Within ML-hybrid DFT (HSE06), Cl6LiRbU (P-31c, no. 163) is found to have a predicted band gap of 3.37 eV.
C20H42S2 (P-1, no. 2) was studied in ML-hybrid DFT (HSE06), where its predicted band gap equals 5.36 eV.
Ag2MgSSnTe3 (P1, no. 1) was studied in ML-hybrid DFT (HSE06), where its predicted band gap equals 1.17 eV.
Ba4Mn3Ti3O16 (R32) was studied in ML-hybrid DFT (HSE06), where its predicted band gap equals 3.55 eV.
AsF7Se (P2_1/c, no. 14) was studied in ML-hybrid DFT (HSE06), where its predicted band gap equals 5.92 eV.
BaMgS4Zr (I4mm, no. 107) was studied in ML-hybrid DFT (HSE06), where its predicted band gap equals 1.14 eV.
ZnAl3H9As2O6N·H2O (P-1) was studied in ML-HSE06+D3, where its predicted band gap equals 4.58 eV.
CaMgS2 (Pmmn, no. 59) was studied in ML-QSGW, where its predicted band gap equals 5.23 eV.
Bi2SeS2 (Pnma) was studied in an ML model of an optimally tuned hybrid with spin-orbit coupling, where its predicted band gap equals 1.25 eV.
CaSnSe2 (P4/nmm) was studied in ML-HSEsol, where its predicted band gap equals 0.57 eV.
H13N3O5Sr12 (P-1, no. 2) was studied in ML-hybrid DFT (HSE06), where its predicted band gap equals 3.49 eV.
NbBS5 (Cmcm) was studied in ML-hybrid DFT (HSE06), where its predicted band gap equals 1.01 eV.